Estimated by a model fitted to DFT

At the ML-predicted r²SCAN+rVV10 level, the Si-terminated V3Si (111) (A15 type)–Na (110) interface (remark: this method has passed no lab check, and failed one on pairs that react) shows an ideal work of separation of 1.27 J/m².
At the ML-predicted r²SCAN+rVV10 level, I4/mmm Pt2Si(100) on P6/mmm NbAu2(10-10) shows an ideal work of separation of 4 J/m².
At the ML-predicted r²SCAN+rVV10 level, Im-3m Mo (100) grown on Im-3m Nb (100) shows an ideal work of separation of 5.3 J/m².
At the ML-predicted r²SCAN+rVV10 level, P2/c MgWO4(010) on Fm-3m LiI(100) shows an ideal work of separation of 0.28 J/m².
At the ML-predicted r²SCAN+rVV10 level, Cmc21 Cs2Se3(110) on R-3m KNdS2(0001) shows an ideal work of separation of 0.42 J/m².
According to ML-predicted r²SCAN+rVV10, P6/mmm SrAg5 (0001) grown on P6_3/mmc WSe2 (0001) (remark: this method failed a lab check: work of separation) has an ideal work of separation of 0.8 J/m².
According to ML-predicted r²SCAN+rVV10, Pm-3m RbAu (110) grown on Ia-3 La2O3 (110) has an ideal work of separation of 0.91 J/m².
At the ML-predicted r²SCAN+rVV10 level, P2_1/c Ca3WO6 (001) grown on Fdd2 Ba3P4 (010) shows an ideal work of separation of 0.72 J/m².
At the ML-predicted r²SCAN+rVV10 level, Fm-3m ScAs (100) grown on Imma Zn2SnO4 (001) [spinel (100)] (remark: this method failed a lab check: work of separation) shows an ideal work of separation of 1.48 J/m².
According to ML-predicted r²SCAN+rVV10, Pm-3n Nb3Pt (110) grown on Pm-3m ThRh3 (111) has an ideal work of separation of 4.41 J/m².
At the ML-predicted r²SCAN+rVV10 level, I4/mcm W5Si3 (110) grown on C2/c LuNbO4 (010) (remark: this method failed a lab check: work of separation) shows an ideal work of separation of 1.37 J/m².
At the ML-predicted r²SCAN+rVV10 level, C2/m Pt3Si (10-1) grown on I4_1/amd Sn (100) shows an ideal work of separation of 2.19 J/m².
At the ML-predicted r²SCAN+rVV10 level, Fm-3m Cu (100) grown on I-42m Cu2HgSiTe4 (110) (remark: this method failed a lab check: work of separation) shows an ideal work of separation of 1.51 J/m².
According to ML-predicted r²SCAN+rVV10, Fm-3m ThSe (100) grown on Pm-3m LaB6 (111) has an ideal work of separation of 1.52 J/m².
According to ML-predicted r²SCAN+rVV10, Fm-3m HfN(100) on P4/nmm CaHI(001) (remark: this method failed a lab check: work of separation) has an ideal work of separation of 0.47 J/m².
According to ML-predicted r²SCAN+rVV10, Pmn2_1 WTe2 (001) grown on I4/mcm Ni2B (110) has an ideal work of separation of 1.63 J/m².
At the ML-predicted r²SCAN+rVV10 level, Fd-3m LuIr2 (110) grown on Fm-3m Rb2Te (110) (remark: this method failed a lab check: work of separation) shows an ideal work of separation of 1.1 J/m².
At the ML-predicted r²SCAN+rVV10 level, P2_1/m ZrSe3 (001) grown on I4_1/a CaWO4 (001) shows an ideal work of separation of 0.3 J/m².
At the ML-predicted r²SCAN+rVV10 level, P4/mmm TiAl (110) grown on Pm-3m ScPd3 (100) shows an ideal work of separation of 4.75 J/m².
At the ML-predicted r²SCAN+rVV10 level, P6/mmm MgB2 (10-11) grown on R-3m Sb (0001) shows an ideal work of separation of 0.85 J/m².
According to ML-predicted r²SCAN+rVV10, Fd-3m LaRh2 (110) grown on Fd-3m NdPt2 (110) has an ideal work of separation of 3.91 J/m².
According to ML-predicted r²SCAN+rVV10, P6_3/mmc Ru (0001) grown on R-3m RbTmO2 (0001) (remark: this method failed a lab check: work of separation) has an ideal work of separation of 0.46 J/m².
According to ML-predicted r²SCAN+rVV10, Pm-3m MgAg (100) grown on F-43m SiC (110) (remark: this method failed a lab check: work of separation) has an ideal work of separation of 2.14 J/m².
At the ML-predicted r²SCAN+rVV10 level, P6_3/mmc Ti2GaC (0001) grown on P4_2/mnm TiO2 (101) (remark: this method failed a lab check: work of separation) shows an ideal work of separation of 3.72 J/m².